# Learned estimates of DFT results for possibly hypothetical materials (not simulated directly)

When La11Y5O24 in C2 is calculated with ML-r2SCAN (remark: without LO-TO splitting), the highest zone-center phonon frequency is 549 cm-1.

We ran ML-r2SCAN on Y12Cu5Ge4BiS8 in Cmm2 (remark: without LO-TO splitting) and found that its highest zone-center phonon frequency is 313 cm-1.

We ran ML-r2SCAN on BaCO3 (barium carbonate) in Pnma (remark: without LO-TO splitting) and found that its highest zone-center phonon frequency is 1518 cm-1.

When Pr2NiO4 in I4/mmm is calculated with ML-r2SCAN+U (remark: without LO-TO splitting), the highest zone-center phonon frequency is 684 cm-1.

When Mg2CdZnO4 in Pmn21 is calculated with ML-r2SCAN (remark: without LO-TO splitting), the highest zone-center phonon frequency is 571 cm-1.

We ran ML-r2SCAN on Mg2Be3BCN3 in Pm (remark: without LO-TO splitting) and found that its highest zone-center phonon frequency is 1240 cm-1.

When NiAgVO4 in Pnma is calculated with ML-r2SCAN (remark: without LO-TO splitting), the highest zone-center phonon frequency is 879 cm-1.

We ran ML-r2SCAN+rVV10 on Cs5Dy5Mg2Hg3Te15 in Cmcm (remark: without LO-TO splitting) and found that its highest zone-center phonon frequency is 243 cm-1.

When SrHf6GaSi8Ni16 in R-3m is calculated with ML-r2SCAN (remark: without LO-TO splitting), the highest zone-center phonon frequency is 405 cm-1.

We ran ML-r2SCAN on LaTeF in P63/mmc (remark: without LO-TO splitting) and found that its highest zone-center phonon frequency is 275 cm-1.

When Ra3NbF10 in Cmcm is calculated with ML-r2SCAN (remark: without LO-TO splitting), the highest zone-center phonon frequency is 562 cm-1.

We ran ML-r2SCAN on BaMg4Ge3 in P4/mmm (remark: without LO-TO splitting) and found that its highest zone-center phonon frequency is 291 cm-1.

When Y6NiGe2O14 in P3 is calculated with ML-r2SCAN (remark: without LO-TO splitting), the highest zone-center phonon frequency is 795 cm-1.

When Mg2TiCr3S8 in R-3m is calculated with ML-r2SCAN (remark: without LO-TO splitting), the highest zone-center phonon frequency is 384 cm-1.

We ran ML-r2SCAN on LaMgN2 in I41/amd (remark: without LO-TO splitting) and found that its highest zone-center phonon frequency is 737 cm-1.

When Sr3In7Sn4 in Immm is calculated with ML-r2SCAN (remark: without LO-TO splitting), the highest zone-center phonon frequency is 163 cm-1.